ML-r2SCAN+rVV10 gives the (0001) surface of RbAg3Se2 [P-3m1] an IP of 3.43 eV.

ML-r2SCAN+rVV10 predicts that the (0001) surface plane of CoTeO3 [P6322] has an IP of 4.64 eV.

ML-r2SCAN+rVV10 gives the (110) surface plane of silver cadmium aluminum sulfide (AgCd2AlS4) [Pmn21] an IP of 6.18 eV.

ML-r²SCAN gives the (100) surface of Be2GeO4 [Fd-3m] an IP of 7.87 eV.

ML-r2SCAN+rVV10 gives the (131) surface plane of cesium copper zirconium sulfide (Cs2Cu2ZrS4) [C222] an IP of 3.81 eV.

ML-r²SCAN gives the (100) surface plane of Na8Pd4TeS7 [Cm] an IP of 3.59 eV.

ML-r²SCAN predicts that the (110) surface plane of Si2B7P7 [P-1] has an IP of 5.27 eV.

ML-r²SCAN gives the (110) surface of TeO2 [P42/mbc] an IP of 6.47 eV.

ML-r2SCAN+rVV10 predicts that the (010) surface plane of TiGeO4 [Cmmm] has an IP of 7.80 eV.

ML-r²SCAN gives the (120) surface plane of copper scandium tin selenide (CuScSnSe3) [Pnma] an IP of 4.91 eV.

ML-r2SCAN+rVV10 gives the (010) surface plane of AsPO5 [P212121] an IP of 9.55 eV.

ML-r²SCAN predicts that the (10-11) surface plane of mercury nickel sulfide (HgNi3S4) [P-3m1] has an IP of 5.37 eV.